Surrogate-model predictions

Calculations on Sc migration by the vacancy mechanism in ZrO2 (P42/nmc) (tetragonal, on Zr's site, paired with a vacancy of Zr, charge -5) with ML-r²SCAN yield a migration barrier of 2.91 eV. Calculations on In migration by the interstitial mechanism in LiTaO3 (R3c) (rhombohedral, charge +1) with ML-predicted HSE06 yield a migration barrier of 1.21 eV. Calculations on migration of the bromine interstitial in cuprous oxide (Pn-3m) (cuprite, -1 charge state) with ML-predicted r²SCAN yield a migration barrier of 0.26 eV. With ML-estimated r²SCAN, we obtain for migration of the tantalum interstitial in scandium oxide (Ia-3) (bixbyite, +2 charge state) a migration barrier of 2.33 eV.